{"compound": "SrMgZnAl2N4", "space_group": "P2/m", "method": "ML-G0W0 with spin-orbit coupling", "estimated energy gap [eV]": 3.9}
{"compound": "monoclinic Er₆Te₂S", "space_group": "C2/m", "method": "ML-PBEsol + SOC", "bulk resistivity at room temperature [micro-ohm cm]": 83}